Calculated results with some random noise added

SnO2, interstitial Cu atom carrying total charge +1, rutile
functional: approximate r2SCAN
kinetic barrier to long-range diffusion (along [0 0 1]): 0.19 eV